| Compound | Symmetry | Case | Functional | Result |
|---|---|---|---|---|
| trigonal YMg₂VN₄ | P3₁21, #152 | temperature: 300 | ML-r2SCAN meta-GGA | mean lattice thermal conductivity with one isotope of each element at 300 K by the Boltzmann equation in r2SCAN 3 W/(m K) |
| orthorhombic Cs₂Sc₃Tl₃Se₂O₁₆ | Ibca, #73 | - | ML-r2SCAN meta-GGA | mean lattice thermal conductivity with one isotope of each element at 300 K by the Boltzmann equation in r2SCAN 1.9 W/(m K) |
| trigonal ordered Ba₀.₅Ca₀.₅Ga₁₂O₁₉ | P3, #143 | - | ML-r2SCAN meta-GGA | mean lattice thermal conductivity with one isotope of each element at 300 K by the Boltzmann equation in r2SCAN 5 W/(m K) |
| CsNaHfS3 | Cmcm | temperature: 300 | ML-r2SCAN+rVV10 | mean lattice thermal conductivity with one isotope of each element at 300 K by the Boltzmann equation in r2SCAN 1.8 W/(m K) |
| tetragonal PrOBr | P4/nmm, #129 | at 300 K | ML-r2SCAN+rVV10 | isotopically pure lattice thermal conductivity 7 W/(m K) |
| Be5Tl8Te12RhPb2 | Pbcn | temperature: 300 | ML-r2SCAN meta-GGA | mean lattice thermal conductivity with one isotope of each element at 300 K by the Boltzmann equation in r2SCAN 0.30 W/(m K) |
| triclinic ordered Ba₀.₂₅Sr₀.₇₅Te | P1̄, #2 | - | ML-r2SCAN+rVV10 | mean lattice thermal conductivity with one isotope of each element at 300 K by the Boltzmann equation in r2SCAN 5 W/(m K) |
| tetragonal BaNa₂P₄O₁₂ | P4/nbm, #125 | at 300 K | ML-r2SCAN meta-GGA | isotopically pure lattice thermal conductivity 1.9 W/(m K) |
| DyB4W | Pbam | - | ML-r2SCAN meta-GGA | mean lattice thermal conductivity with one isotope of each element at 300 K by the Boltzmann equation in r2SCAN 40 W/(m K) |
| rhombohedral Bi₂TeO₂ | R3̄m, #166 | - | ML-r2SCAN+rVV10 | mean lattice thermal conductivity with one isotope of each element at 300 K by the Boltzmann equation in r2SCAN 1.5 W/(m K) |
| Na2ThPdBrCl5 | P21/c | at 300 K | ML-r2SCAN+rVV10 | isotopically pure lattice thermal conductivity 0.6 W/(m K) |
| triclinic Zn₂Al₃Sb₃Te₂ | P1̄, #2 | at 300 K | ML-r2SCAN meta-GGA | isotopically pure lattice thermal conductivity 11 W/(m K) |
| PrMnSnO5 | P-1 | at 300 K | ML-r2SCAN+U | isotopically pure lattice thermal conductivity 5 W/(m K) |
| rhombohedral Rb₃B₆O₁₀Cl | R3m, #160 | at 300 K | ML-r2SCAN meta-GGA | isotopically pure lattice thermal conductivity 1.7 W/(m K) |
| trigonal BiAlTeO₆ | P312, #149 | - | ML-r2SCAN meta-GGA | mean lattice thermal conductivity with one isotope of each element at 300 K by the Boltzmann equation in r2SCAN 7 W/(m K) |
| tetragonal Ni₂Te₂O₅Br₂ | P4̄, #81 | at 300 K | ML-r2SCAN meta-GGA | isotopically pure lattice thermal conductivity 1.4 W/(m K) |
| tetragonal Sr₄Al₂Te₂S₅ | P4/mbm, #127 | at 300 K | ML-r2SCAN+rVV10 | isotopically pure lattice thermal conductivity 1.8 W/(m K) |
| orthorhombic K₂Ca₂LuAsBr₆ | Pnma, #62 | at 300 K | ML-r2SCAN+rVV10 | isotopically pure lattice thermal conductivity 0.6 W/(m K) |
| monoclinic ordered Ta₀.₅Nb₀.₅IrGe | Pm, #6 | temperature: 300 | ML-r2SCAN meta-GGA | mean lattice thermal conductivity with one isotope of each element at 300 K by the Boltzmann equation in r2SCAN 25 W/(m K) |
| tetragonal Mg₉Ta₄Nb₂O₂₄ | P4₁, #76 | at 300 K | ML-r2SCAN meta-GGA | isotopically pure lattice thermal conductivity 5 W/(m K) |
| Ba3WO6 | R-3 | temperature: 300 | ML-r2SCAN meta-GGA | mean lattice thermal conductivity with one isotope of each element at 300 K by the Boltzmann equation in r2SCAN 2.8 W/(m K) |
| monoclinic Sr₃Ga₂As₄ | C2/c, #15 | temperature: 300 | ML-r2SCAN meta-GGA | mean lattice thermal conductivity with one isotope of each element at 300 K by the Boltzmann equation in r2SCAN 1.6 W/(m K) |
| orthorhombic Y₂CdSe₄ | Pnma, #62 | - | ML-r2SCAN+rVV10 | mean lattice thermal conductivity with one isotope of each element at 300 K by the Boltzmann equation in r2SCAN 2.1 W/(m K) |
| CsHgAlSe3 | P21/c | at 300 K | ML-r2SCAN meta-GGA | isotopically pure lattice thermal conductivity 0.3 W/(m K) |
| rhombohedral RuNiF₆ | R3̄, #148 | temperature: 300 | ML-r2SCAN meta-GGA | mean lattice thermal conductivity with one isotope of each element at 300 K by the Boltzmann equation in r2SCAN 9 W/(m K) |
| orthorhombic TmGaO₃ | - | at 300 K | ML-r2SCAN+U | isotopically pure lattice thermal conductivity 7 W/(m K) |
| Li3AgSe2 | Ibam | temperature: 300 | ML-r2SCAN meta-GGA | mean lattice thermal conductivity with one isotope of each element at 300 K by the Boltzmann equation in r2SCAN 2.1 W/(m K) |
| monoclinic SrEu(OH)₂I₂ | Cm, #8 | at 300 K | ML-r2SCAN meta-GGA | isotopically pure lattice thermal conductivity 1.3 W/(m K) |
| NbBiO4 | I41/amd | at 300 K | ML-r2SCAN meta-GGA | isotopically pure lattice thermal conductivity 1.9 W/(m K) |
| Cu2CdSiSe4 | Pmn21 | - | ML-r2SCAN meta-GGA | mean lattice thermal conductivity with one isotope of each element at 300 K by the Boltzmann equation in r2SCAN 2.9 W/(m K) |
| tetragonal Li₂CaSnSe₄ | I4̄, #82 | temperature: 300 | ML-r2SCAN meta-GGA | mean lattice thermal conductivity with one isotope of each element at 300 K by the Boltzmann equation in r2SCAN 1.7 W/(m K) |
| orthorhombic Cr₃BO₆ | Pnma, #62 | at 300 K | ML-r2SCAN+U | isotopically pure lattice thermal conductivity 33 W/(m K) |